Surrogate-model predictions

Crystal & Symmetry & Case & Theory & Remark & Result \\
\hline
HfO2 & Pca21 & In on Hf's site next to a vacancy of Hf & ML-predicted HSE & shallow levels aren't counted & transition level above valence band (-1/-2) 1.87 eV \\
GaN (gallium nitride) & - & Cl interstitial defect neighboring a Be interstitial defect & ML-HSE & shallow levels aren't counted & transition level above valence band (+3/+2) 1.32 eV \\
rhombohedral lanthanum aluminate & R$\bar{3}$c & Zr replacing Al neighboring C replacing O & estimated HSE & shallow levels aren't counted & transition level above valence band (+5/+3) 2.26 eV \\
2H-tungsten diselenide & - & Sc replacing W neighboring Re replacing W & estimated HSE & shallow levels aren't counted & transition level above valence band (0/-1) 0.24 eV \\
beta-Ga2O3 & C2/m & Se on O's site next to Zr on Ga's site & ML-estimated HSE & shallow levels aren't counted & transition level above valence band (+3/+1) 1.13 eV \\
HfZrO$_4$ (HZO) & Pc & W replacing Hf neighboring Re replacing Hf, alloy with ordered site occupancy & ML-estimated HSE & shallow levels aren't counted & transition level above valence band (+4/+3) 2.37 eV \\
bixbyite In2O3 & Ia-3 & interstitial F next to interstitial N & ML-predicted HSE & shallow levels aren't counted & transition level above valence band (0/-1) 2.5 eV \\
cubic Y2O3 & Ia-3 & C on O's site next to Sn on Y's site & estimated HSE & shallow levels aren't counted & transition level above valence band (+1/0) 3.12 eV \\